Please note that all values here are machine-learned estimates of the indicated method's results, not actual calculations or measurements. Some random noise has been added.

Estimated HSE06 hybrid DFT incremental binding energy (separate cluster and interstitial minus the combined complex, all neutral) for the dopant-decorated vacancy AlV in silicon after capturing an extra H atom between lattice sites: 2.28 eV.
When an interface between YH₂ and Si(001) containing a single W interstitial (remark: an idealized interface) is treated with estimated r2SCAN meta-GGA, the dopant segregation energy is -2.3 eV.
With estimated HSE06 hybrid DFT, the Eb for neutral pair from neutral constituents (isolated defects minus complex) for interstitial H next to interstitial Ru in Cu2O (Pn-3m) is 2.2 eV.
Our estimated r2SCAN+rVV10 estimate of the interfacial work of separation (both surfaces relaxed, impurity retained by the one that binds it more strongly) for B-terminated ScB₂(112̄1) coated with Cd(0001), with 6.0 atoms of Cl per square nanometre at the boundary (remark: this method has passed no lab check, and failed one on pairs that react) is about 0.6 J/m^2.
As for interstitial Co next to interstitial Sc in diamond cubic Si (Fd-3m), the association energy (> 0 is attractive) for neutral pair from neutral constituents with estimated HSE06 hybrid DFT comes out at 1.3 eV.
Next is Bi on O's site next to In on La's site in hexagonal La2O3 (P-3m1), where estimated HSE06 hybrid DFT puts the binding energy of the complex (energy cost of separating the pair) for neutral defects at 1.41 eV.
Going by estimated r2SCAN+rVV10, the relaxed work of adhesion for the Sn(100)/rock salt-type TaN(001) junction incorporating an amount of F equivalent to 2/3 ML (remark: this method has passed no lab check, and failed one on pairs that react) should be 0.6 J/m^2.
The table lists the estimated HSE06 hybrid DFT binding energy E_b (neutral pair from neutral constituents, isolated defects minus complex) for the tin-tungsten pair (Sn_Si–W_i) in Si-I as 0.27 eV.
If estimated r2SCAN meta-GGA is used for one Co atom in an interstitial position in the interfacial region of Au₂Ga (relaxed from COD 1510410)/Si(001) (remark: an idealized interface), the resulting interfacial segregation energy is -1.6 eV.
Note on the B_i–Sb_C complex in zinc-blende SiC: association energy for neutral pair from neutral constituents (energy cost of separating the pair) with estimated HSE06 hybrid DFT is about -0.2 eV.
The interfacial dopant segregation energy for Te substituting for Ge at the interface of NiGe on Ge(111) (remark: an idealized interface), according to estimated r2SCAN meta-GGA, is -2.5 eV.
Our estimated HSE06 hybrid DFT estimate of the binding energy (isolated defects minus complex) for neutral defects for the Ca–Ge complex (Ca_La–Ge_La) in rhombohedral perovskite LAO is 3.26 eV.
The value we adopt for the estimated HSE06 hybrid DFT binding energy (positive if they attract) (between neutral defects) of a Ga vacancy defect complexed with an Ag interstitial defect in Ga1 P1 is 4.9 eV.
Applied to Sb(0001) on Mo-terminated SrMoO₃(001) with a sheet density of 8.8e14 N atoms per cm² trapped beneath the film (remark: this method has passed no lab check, and failed one on pairs that react), estimated r2SCAN+rVV10 gives the work of separation after relaxation as 0.4 J/m^2.
The table lists the estimated r2SCAN meta-GGA relaxed work of separation for the TiN(001)/Si₂N₂O(110) junction incorporating Mn at a coverage of 1/2 ML (remark: not checked against measurements) as 2.79 J/m^2.
The estimated r2SCAN meta-GGA data give the film-substrate work of separation (including relaxation, with the impurity remaining on the surface where it is more stable) for LaB₆(111) covered first with F at 13.4 atoms per nm² and then with Mg(0001) (remark: not checked against measurements) as about 0.4 J/m^2.
For the dopant segregation energy (best interface site relative to the semiconductor interior, negative if the interface is preferred) of Mg on a host lattice site at the interface of TaS₂ (relaxed from COD 9007815) on Si(001) (remark: an idealized interface), estimated r2SCAN meta-GGA yields about -3.1 eV.
